Machine-learning estimates, not calculations

crystal, case, functional, migration barrier [eV]
diamond-cubic carbon, "diffusion of the Te_{C}-v_{C} complex, 2- charge state", surrogate DFT-HSE06, 10.28
orthorhombic yttrium fluoride, "W diffusing interstitially, 6+ charge state", estimated DFT-HSE06, 2.63